A fitted model's guesses for possibly hypothetical materials:

Task: estimate the ML-r2SCAN+rVV10 result for a bilayer of TaIrTe4 (remark: this method failed a lab check).
Answer: work of adhesion 0.353 J m-2

Q: What does ML-r2SCAN+rVV10 give for bilayer NbRhTe4 (remark: this method failed a lab check)?
A: The work of adhesion is 0.367 J m-2.

Task: estimate the ML-r2SCAN+rVV10 result for bilayer AcTe2I (remark: this method failed a lab check).
Answer: work of adhesion 0.282 J m-2

Q: What does ML-r2SCAN+rVV10 give for bilayer NiS2 (remark: this method failed a lab check)?
A: The work of adhesion is 0.448 J m-2.

Q: What does ML-r2SCAN+rVV10 give for a bilayer of LiTi2O4(OH) (remark: this method failed a lab check)?
A: The work of adhesion is 0.483 J m-2.

Task: estimate the ML-r2SCAN+rVV10 result for a bilayer of Sr2CuO2Br2 (remark: this method failed a lab check).
Answer: work of adhesion 0.297 J m-2

Task: estimate the ML-r2SCAN+rVV10 result for a bilayer of Mg2Al2S5 (remark: this method failed a lab check).
Answer: work of adhesion 0.246 J m-2

Q: What does ML-r2SCAN+rVV10 give for a bilayer of AgTe (remark: this method failed a lab check)?
A: The work of adhesion is 0.366 J m-2.

Task: estimate the ML-r2SCAN+rVV10 result for a bilayer of HfTePH3O3 (remark: this method failed a lab check).
Answer: work of adhesion 0.315 J m-2

Q: What does ML-r2SCAN+rVV10 give for a bilayer of MnN (remark: this method failed a lab check)?
A: The work of adhesion is 0.436 J m-2.

Task: estimate the ML-r2SCAN+rVV10 result for a bilayer of CaI2 (remark: this method failed a lab check).
Answer: work of adhesion 0.163 J m-2

Task: estimate the ML-r2SCAN+rVV10 result for a bilayer of NbCoTe2 (remark: this method failed a lab check).
Answer: work of adhesion 0.372 J m-2